Task: estimate the ML-r²SCAN+rVV10 with HSE06 band edges result for the Fe(110)/NaTaO₃(120) (orthorhombic perovskite type) interface.
Answer: Schottky barrier Φ_n 0.13 eV

Q: What does ML-r2SCAN give for LaRhAs [P-62m]?
A: The estimated E_gap is 0.00 eV.

Q: What does an ML model of the study of a defect (r²SCAN, against HSE06's band edges) give for Agᵢ in Cu₆Zn₃Sn₃Se₄S₈ [Cm] (remark: further charges may be stable)?
A: The defect formation energy for a midgap Fermi level, minimized over the allowed atomic chemical potentials is 1.45 eV.

Task: estimate the ML-r²SCAN+U result for MnSc₂SnO₆ [P1].
Answer: shear modulus of elasticity 74 GPa

Q: What does ML-DD-RSH-CAM give for S vacancy in Au2SiS3 [Pnnm] (remark: further charges may be stable)?
A: The ε(0/1−) − E_v is 2.21 eV.

Task: estimate the ML-r2SCAN result for Y₆O₈(O₂) [P-1].
Answer: estimated E_gap 4.15 eV

Q: What does ML-HSE06 + SOC give for the In₀.₅Ga₀.₅As₀.₃₁₂₅P₀.₆₈₇₅/GaAsP (P content 81.25%) interface (substrate: GaAs(001)) (remark: this method failed a lab check)?
A: The valence-band offset (In₀.₅Ga₀.₅As₀.₃₁₂₅P₀.₆₈₇₅ minus GaAs₀.₁₈₇₅P₀.₈₁₂₅) is -0.01 eV.

Task: estimate the ML-r²SCAN with hybrid band edges, after melting in r²SCAN result for amorphous Zr0.8Ta0.2O2.1 on GaAs (remark: this method failed a lab check).
Answer: CBO (barrier for electrons) 1.44 eV